Surrogate-model predictions

| Formula | Space group | System | Functional | Remark | E(+2/+1) − E_VBM [eV] |
|---|---|---|---|---|---|
| quartz (SiO2) | P3221 | Nb on Si's site next to interstitial Na | surrogate HSE06 | shallow levels aren't counted | 3.43 |